A fitted model's guesses for possibly hypothetical materials (not simulated directly).

With an ML model of a learned potential, we obtain for a-SiO2-La2O3 (molar ratio 68.4:31.6) a dens. of 4.46 g/cm³.

Calculations on LaRa3O4 (C2/m) with ML-r2SCAN meta-GGA yield a bulk modulus B of 75 GPa.

Calculations on the neutral O vacancy in Bi2Cu2Sr4O9 (Fmmm) (O-rich) with ML-r2SCAN meta-GGA yield a defect formation enthalpy ΔHf of 2.12 eV.

Calculations on SnGeSi2 (I212121) (at 300 K) with ML-r2SCAN meta-GGA yield an isotope-pure lattice thermal conductivity (LTC) of 38 W m⁻¹ K⁻¹.

With ML-r²SCAN+rVV10, we obtain for R-3c NaNO3(10-11) on R-3c Al2O3(0001) (remark: this method failed a lab check) a work of separation of 0.92 J m⁻².

With ML-r²SCAN+rVV10, we obtain for In2TlF7 (Imm2) a hole effective mass of 5.0 m₀.

Calculations on a single manganese impurity atom in bcc Ta with ML-r2SCAN meta-GGA yield a heat of solution ΔH_sol from the pure element of 0.27 eV.

Calculations on Er3GaNiHgS8 (P63) (temperature: 300) with ML-r²SCAN+rVV10 yield a direction-averaged phonon thermal conductivity of the isotopically pure crystal at 300 K from the Boltzmann transport equation with r2SCAN of 1.03 W m⁻¹ K⁻¹.

Calculations on HfScN2 (103) (I41/amd) with ML-DFT (PBEsol) yield a surface energy of 1.96 J m⁻².

Calculations on Nb2Sm4Li2Rb2O13 (C2/c) with ML-r2SCAN meta-GGA yield a conduction-band effective mass of 5.9 m₀.

With ML-HSE06 hybrid DFT, we obtain for La2NiWO6 (Fm-3m) an ε∞ of 5.44.

With ML-r²SCAN with HSE06 band edges, we obtain for the Mg vacancy in Al4MgAs4S (R3m) (in the growth that favours it most) (remark: further charges may be stable) an energy of defect formation with the Fermi level at the gap centre of 1.63 eV.

Calculations on Pd solute in Al at 750 K with ML-r2SCAN meta-GGA yield a grain boundary segregation free energy of -0.37 eV.

With ML-r2SCAN meta-GGA, we obtain for LaRb2I5 (Pnma) a r2SCAN electronic dielectric constant of 3.71.

Calculations on Sr2Mg2ZrSnO8 (P-1) with ML-r2SCAN meta-GGA yield a hole effective mass of 4.0 m₀.

With ML-r2SCAN meta-GGA, we obtain for Pd2NiSr3O6 (I4122) a bulk modulus B of 110 GPa.